Estimates for ideal, clean interfaces

compound & method & work of separation [J/m²] \\
\hline
tetragonal Zr9S2(001) deposited on β-WP2(010) & ML-predicted r2SCAN+rVV10 & 4.06 \\